Machine-learning estimates, not calculations

Q: What does ML-estimated HSE06 give for Ta on Al's site next to a vacancy of Al in wurtzite AlN?
A: The reaction energy gain for Ta_Al(+2) + v_Al(0) → Ta_Al–v_Al(+2) is 0.61 eV.

Task: estimate the ML-predicted HSE06 result for an extra, interstitial Mn atom beside N replacing a Si atom in β-SiC.
Answer: binding energy of the +2 complex 1.06 eV

Task: estimate the surrogate HSE06 result for a complex of a Nb atom occupying a Hf site and P replacing an O atom in monoclinic HfO2 [P21/c].
Answer: pair binding energy at total charge 0 0.91 eV

Q: What does estimated HSE06 give for a complex of Ga at a Zr site and a K interstitial in Hf0.5Zr0.5O2 in hafnia's polar orthorhombic form, with Hf and Zr in alternate (001) planes?
A: The binding energy for E_F pinned at mid-gap is 0.72 eV.